Crystal	Space group	Case	Theory	Formation energy [eV]
tetragonal ordered Ti0.5Zr0.5C	P4/mmm	neutral V_C, in the carbon-rich limit	ML-DFT-r2SCAN	0.52
orthorhombic ErNb2N4	Pnma	neutral V_N, in the nitrogen-rich limit	ML-DFT-r2SCAN	2.35
cubic HfRhAs	F-43m	neutral V_Rh, in the rhodium-rich limit	ML-r2SCAN+rVV10	2.70
tetragonal CoNiW2N4	I4/mmm	neutral V_N, in the nitrogen-rich limit	ML-DFT-r2SCAN	1.11
Ti2Mo4Ga3C3	C2/c	neutral Mo vacancy, Mo-rich	ML-DFT-r2SCAN	1.93
orthorhombic BaCu2S3	Immm	neutral V_Cu, in the copper-rich limit	ML-r2SCAN+rVV10	0.85
orthorhombic Ca9Al6Bi6Ir2	Fmmm	neutral V_Ca, in the calcium-rich limit	ML-r2SCAN+rVV10	2.47
tetragonal LaPd2V2	I4/mmm	neutral Vac_La, in the lanthanum-rich limit	ML-DFT-r2SCAN	3.65
monoclinic manganese thiogallate	Pm	neutral V_Mn, in the manganese-rich limit	ML-DFT-r2SCAN	3.16
monoclinic K2NHS2O7	P21/c	neutral V_K, in the potassium-rich limit	ML-DFT-r2SCAN	5.97
monoclinic Cs2GeS4	C2/m	neutral V_Ge, in the germanium-rich limit	ML-r2SCAN+rVV10	2.35
monoclinic strontium tetraborate	C2/c	neutral V_Sr, in the strontium-rich limit	ML-DFT-r2SCAN	11.58
orthorhombic La2NiN	Cmcm	neutral V_N, in the nitrogen-rich limit	ML-DFT-r2SCAN	3.23
orthorhombic ordered TiGe1.5Si0.5	Pmma	neutral V_Si, in the silicon-rich limit	ML-DFT-r2SCAN	0.86
orthorhombic vanadyl molybdate	Pnma	neutral Vac_O, in the oxygen-rich limit	ML-DFT-r2SCAN	3.08
hexagonal ScPdRh	P-62m	neutral V_Pd, in the palladium-rich limit	ML-DFT-r2SCAN	1.55